# Estimates from a network trained on simulations for real and hypothetical materials

crystal & symmetry & case & theory & remark & result \\
\hline
MgHg₃Te₄ & #215 & Hg-on-Mg antisite (HgMg), in the growth that favours it most & ML-r2SCAN+rVV10 with HSE06 band edges & further charges may be stable & formation energy for E_F in the middle of the band gap -0.03 eV \\
Ca₉As₂Se₆ & #63 & - & ML-DFT (r2SCAN) & - & electron effective mass m* 0.52 m0 \\